Properties predicted by machine learning for materials that may not exist.

Compound, Space group, Case, Method, Remark, (0/+1) CTL above the VBM [eV]
HfGeTe3, Pnma, La on Ge's site, ML-HSE06, further charges may be stable, 0.70
Zn2GaPN4, I-4, Sn on Ga's site, ML-DD-RSH-CAM, further charges may be stable, 4.12